Surrogate-model predictions

β-gallium sesquioxide, defect pair of a N interstitial defect and a F interstitial defect by estimated hybrid DFT (HSE06) -> binding energy (positive if they attract) (F_i(-1) + N_i(+1) → F_i–N_i(0)) 1.07 eV